Machine-learning estimates, not calculations

Within surrogate r²SCAN+rVV10, CaPtO$_{3}$(010) grown on TlBiS$_{2}$(10$\bar{1}$4) is found to have a work of separation per unit area of 1.48 J/m2. Hf$_{3}$Si$_{2}$(100) grown on HfC(100) was studied in surrogate r²SCAN+rVV10, where its work of separation per unit area equals 2.92 J/m2. BP(110) grown on Zr$_{3}$GeO$_{8}$(101) was studied in surrogate r²SCAN+rVV10, where its work of separation per unit area equals 1.6 J/m2. Within surrogate r²SCAN+rVV10, CoPt(001) grown on BaSe(100) (remark: this method failed a lab check: work of separation) is found to have a work of separation per unit area of 1.31 J/m2. Within surrogate r²SCAN+rVV10, Pm-3m Ca3PN(110) on Pm-3m LaAlO3(110) is found to have a work of separation per unit area of 0.94 J/m2. I-4 Ni3P(110) on R-3m CuGaO2(01-12) was studied in surrogate r²SCAN+rVV10 (remark: this method failed a lab check: work of separation), where its work of separation per unit area equals 1.21 J/m2. P63/mmc Er(10-11) on R-3m BaTiF6(11-20) was studied in surrogate r²SCAN+rVV10 (remark: this method failed a lab check: work of separation), where its work of separation per unit area equals 2.47 J/m2. Pbam Ca2SnO4(010) on P3m1 CuScS2(11-20) was studied in surrogate r²SCAN+rVV10, where its work of separation per unit area equals 1.5 J/m2. Within surrogate r²SCAN+rVV10, DyCl$_{3}$(021) grown on TiO$_{2}$(101) (I4$_{1}$/amd) is found to have a work of separation per unit area of 0.49 J/m2. Within surrogate r²SCAN+rVV10, AgLaOS(001) grown on cubic CdS(100) is found to have a work of separation per unit area of 1.41 J/m2. Within surrogate r²SCAN+rVV10, I4/mcm Cr5B3(112) on Cmce FeSi2(110) (remark: this method failed a lab check: work of separation) is found to have a work of separation per unit area of 5.01 J/m2. Within surrogate r²SCAN+rVV10, BaNiF$_{6}$(11$\bar{2}$0) grown on RuGa$_{2}$(010) is found to have a work of separation per unit area of 2.35 J/m2.